Estimated by a model fitted to DFT

Q: What does surrogate r2SCAN+rVV10 give for a film of P4<sub>2</sub>/m PdS (001) on I4/mmm Ca<sub>4</sub>As<sub>2</sub>O (001)?
A: The work of separation is 1.7 J/m².

Task: estimate the surrogate r2SCAN+rVV10 result for a film of Fm-3m ScSe (100) on Pm-3m VTc (110).
Answer: work of separation 2.2 J/m²